These calculated values have been blurred a little, so none is exact

At the approximate HSE level, the manganese–zinc complex (Mn_{Ga}–Zn_{Ga}) in hexagonal gallium mononitride shows an Eb for (Mn_{Ga}-Zn_{Ga})^{0} formed from Mn_{Ga}^{+1} + Zn_{Ga}^{-1} (positive if bound) of 0.49 eV.